ML-r2SCAN with HSE06 band edges gives a niobium-tin/gallium arsenide (100) Schottky junction (remark: this method failed a lab check) an n-SBH of 0.63 eV.
ML-r2SCAN with HSE06 band edges predicts that a lutetium/H-terminated diamond(100) Schottky junction (remark: this method failed a lab check) has an n-SBH of 4.05 eV.
ML-r2SCAN with HSE06 band edges predicts that a Cr3Ge/InGaAs2(001) Schottky junction (remark: this method failed a lab check) has an n-SBH of -0.01 eV.
ML-r2SCAN with HSE06 band edges gives an YRh5/zinc oxide (000-1) Schottky junction (remark: this method failed a lab check) an n-SBH of -0.12 eV.
ML-r2SCAN with HSE06 band edges gives a Mg2La/In2AsP(001) Schottky junction (remark: this method failed a lab check) an n-SBH of -0.36 eV.
ML-r2SCAN with HSE06 band edges predicts that a tantalum carbide/InGaAs2(110) Schottky junction (remark: this method failed a lab check) has an n-SBH of -0.27 eV.
ML-r2SCAN with HSE06 band edges gives a hafnium disilicide/4H-SiC(000-1) Schottky junction (remark: this method failed a lab check) an n-SBH of 1.66 eV.
ML-r2SCAN with HSE06 band edges predicts that Nb2AlC on AlN(10-10) (remark: this method failed a lab check) has an n-SBH of 2.62 eV.
ML-r2SCAN with HSE06 band edges predicts that a platinum ditelluride/germanium(110) Schottky junction (remark: this method failed a lab check) has an n-SBH of 0.58 eV.
ML-r2SCAN with HSE06 band edges predicts that a niobium monoxide/CdZnTe2(110) Schottky junction (remark: this method failed a lab check) has an n-SBH of 0.65 eV.
ML-r2SCAN with HSE06 band edges predicts that a Ti3Ir/4H-SiC(000-1) Schottky junction (remark: this method failed a lab check) has an n-SBH of 1.06 eV.
ML-r2SCAN with HSE06 band edges predicts that a PtGa2/silicon(111) Schottky junction (remark: this method failed a lab check) has an n-SBH of 0.75 eV.
ML-r2SCAN with HSE06 band edges predicts that a pentatitanium trisilicide/gallium nitride (000-1) Schottky junction (remark: this method failed a lab check) has an n-SBH of 0.80 eV.
ML-r2SCAN with HSE06 band edges predicts that a TiFe/gallium nitride (0001) Schottky junction (remark: this method failed a lab check) has an n-SBH of 0.38 eV.
ML-r2SCAN with HSE06 band edges predicts that a vanadium diboride/gallium nitride (000-1) Schottky junction (remark: this method failed a lab check) has an n-SBH of 0.63 eV.
ML-r2SCAN with HSE06 band edges gives a vanadium aluminum carbide/3C-SiC(100) Schottky junction (remark: this method failed a lab check) an n-SBH of 0.30 eV.